In0.375Al0.375Ga0.25As/GaAs0.875P0.125 on GaAs(001); ML-HSE06 + spin-orbit coupling (remark: this method failed a lab check); ΔE$_{v}$ (In$_{0.375}$Al$_{0.375}$Ga$_{0.25}$As relative to GaAs$_{0.875}$P$_{0.125}$): -0.03 eV
AlAs/Al0.1875Ga0.8125P0.875Sb0.125 on GaSb(001); ML-HSE06 + spin-orbit coupling (remark: this method failed a lab check); ΔE$_{v}$ (AlAs relative to Al$_{0.1875}$Ga$_{0.8125}$P$_{0.875}$Sb$_{0.125}$): -0.43 eV
Hg$_{0.6875}$Zn$_{0.1875}$Mg$_{0.125}$S$_{0.0625}$Te$_{0.9375}$/Mg$_{0.9375}$Hg$_{0.0625}$Te, pseudomorphic on CdTe(001); ML-HSE06 + spin-orbit coupling (remark: this method failed a lab check); ΔE$_{v}$ (Hg$_{0.6875}$Zn$_{0.1875}$Mg$_{0.125}$S$_{0.0625}$Te$_{0.9375}$ relative to Hg$_{0.0625}$Mg$_{0.9375}$Te): 0.83 eV
MgSe/GaSb$_{0.625}$As$_{0.375}$, pseudomorphic on In$_{0.625}$Al$_{0.375}$As(001); ML-HSE06 + spin-orbit coupling (remark: this method failed a lab check); ΔE$_{v}$ (MgSe relative to GaAs$_{0.375}$Sb$_{0.625}$): -2.27 eV